Estimated by a model fitted to DFT

## diamond cubic Si (Fd-3m), interstitial Cl next to interstitial Na
ML-predicted DFT-HSE06 results
remark: shallow levels aren't counted
transition level ε(2+/+) measured from the VBM: 0.7 eV

## alpha-Al2O3 (R-3c), Fe on Al's site next to Zn on Al's site
surrogate DFT-HSE06 results
remark: shallow levels aren't counted
acceptor ionization energy (0/−): 1.67 eV

## 3C-SiC (F-43m), Be on Si's site next to Mg on C's site
estimated DFT-HSE06 results
remark: shallow levels aren't counted
transition level ε(+/0) measured from the VBM: 0.72 eV

## wurtzite aluminum nitride, native nitrogen interstitial neighboring a nickel interstitial
ML-predicted DFT-HSE06 results
remark: shallow levels aren't counted
transition level ε(2+/+) measured from the VBM: 1.01 eV

## o-hafnium oxide (Pca2_1), silver atom occupying a hafnium lattice site neighboring a potassium atom occupying a hafnium lattice site
ML-predicted DFT-HSE06 results
remark: shallow levels aren't counted
acceptor ionization energy (0/−): 1.11 eV

## h-boron nitride (P6_3/mmc), hafnium atom occupying a boron lattice site neighboring a manganese interstitial
ML-predicted DFT-HSE06 results
remark: shallow levels aren't counted
transition level ε(2+/+) measured from the VBM: 2.15 eV